Compound; Symmetry; System; Theory; E_vac − EF [eV]
Ir2TiO6; P-421m, No. 113; (102) facet; ML-r²SCAN; 5.77
ZnPd3Ba2; R-3m, No. 166; (0001) facet; ML-r²SCAN; 2.06
Ge2Te3; P4/nmm, No. 129; (101) facet; ML-r2SCAN+rVV10; 4.83
Pt2Mg13; P-1, No. 2; (001) facet; ML-r²SCAN; 3.63